Properties predicted by machine learning for possibly hypothetical materials (not calculations).

We ran ML-r²SCAN+rVV10 on InO2Sc in Fm-3m, cubic and found that its total density of states (TDOS) at EF is 0.11 per eV per atom. When V_Sr^× in CrO6ReSr in P312, trigonal (Sr-rich) is calculated with ML-r²SCAN+U, the ΔM_net is 0.1 Bohr magnetons. When BaRe2Sn2 in Pnma, orthorhombic is calculated with ML-DFT (r2SCAN), the DOS(EF) is 0.53 per eV per atom. When Pr3AlSi2 in Pnma is calculated with ML-DFT (r2SCAN), the ε2 at 2 eV excluding the intraband (Drude) term is 18. When BaIrSnSr in R3m, rhombohedral is calculated with ML-r²SCAN+rVV10, the luminous transmittance of a 10 nm thick film is 43 %. When VMn5Ga2 in I4/mmm is calculated with ML-DFT (r2SCAN), the ε″(633 nm) is 22. We ran ML-DFT (r2SCAN) on Ba2Cu4AlGe3 in P-4m2 and found that its plasmonic quality factor −ε1/ε2 at 633 nm is 0.4. When Al2Rh3Ti in P6422, hexagonal is calculated with ML-DFT (r2SCAN), the total density of states (TDOS) at EF is 0.41 per eV per atom. We ran ML-hybrid DFT (HSE06) on AsO6ScZn(1-11) surface in P1, triclinic (from the bulk band edges) and found that its EA is 4.0 eV. When Rb3Ca2PaS6 in C2/m is calculated with ML-r²SCAN + SOC, the SOC-induced conduction-band spin splitting is 0 meV. When NaTe2Y in R-3m, rhombohedral is calculated with ML-r²SCAN shifted to the HSE06 gap + SOC, the predicted blueshift of the absorption onset from the bandgap is 1.14 eV. When Hf5AgSn3 in P63/mcm is calculated with ML-DFT (r2SCAN), the phonon free energy Fph(50 K) is 21 meV/atom.